Estimates, from a fitted model

The ML-estimated band gap of Sc0.97Y0.03N (Fm-3m) is roughly 1.45 eV.

The ML-estimated band gap of Zn3Sn2Na2S8 is roughly 2.68 eV.